Estimates for ideal, clean interfaces

Fm-3m Pt(100) on R-3 Pd20Te7(01-12); ML-predicted r2SCAN+rVV10; W_sep 3.12 J/m2
film of cubic TiTc(100) on hexagonal Hf2S(0001); ML-predicted r2SCAN+rVV10; W_sep 5.57 J/m2
film of cubic TbHg(110) on hexagonal MoP(10-11); ML-predicted r2SCAN+rVV10; W_sep 3 J/m2
P-421c Pd4S(110) on I41/amd YSi2(001); ML-predicted r2SCAN+rVV10; W_sep 4.18 J/m2
film of orthorhombic Pd3B(001) on cubic ZrRu(110); ML-predicted r2SCAN+rVV10; W_sep 4.07 J/m2
film of hexagonal CdS(10-10) on tetragonal ScVO4(100); ML-predicted r2SCAN+rVV10; W_sep 0.35 J/m2
P6/mmm AlB2(10-12) on Fm-3m NbN(100); ML-predicted r2SCAN+rVV10; W_sep 2.47 J/m2
film of cubic BaNbO3(100) on orthorhombic K2PtS2(001); ML-predicted r2SCAN+rVV10 (remark: this method failed a lab check: work of separation); W_sep 0.46 J/m2
film of rhombohedral Sb2Te2Se(0001) on rhombohedral KYS2(0001); ML-predicted r2SCAN+rVV10; W_sep 0.24 J/m2
film of trigonal Ta2N(0001) on orthorhombic SnS(100); ML-predicted r2SCAN+rVV10 (remark: this method failed a lab check: work of separation); W_sep 2.39 J/m2
Ga(010) on top of Ta-ended TaN(0001) (ε-TaN structure); ML-predicted r2SCAN+rVV10 (remark: this method has passed no lab check, and failed one on pairs that react); W_sep 4.15 J/m2
P6/mmm VB2(10-12) on P42/mnm GeO2(100); ML-predicted r2SCAN+rVV10 (remark: this method failed a lab check: work of separation); W_sep 1.92 J/m2
film of orthorhombic V2C(010) on orthorhombic Ca2Si(100); ML-predicted r2SCAN+rVV10 (remark: this method failed a lab check: work of separation); W_sep 1.91 J/m2
I4/mmm Y2BiO2(101) on Pm-3m TiRu(100); ML-predicted r2SCAN+rVV10; W_sep 2.3 J/m2
Cmcm HfSi2(010) on Pnma CaZrO3(010); ML-predicted r2SCAN+rVV10 (remark: this method failed a lab check: work of separation); W_sep 1.57 J/m2
film of orthorhombic NiB(110) on cubic HfO2(110); ML-predicted r2SCAN+rVV10 (remark: this method failed a lab check: work of separation); W_sep 1.44 J/m2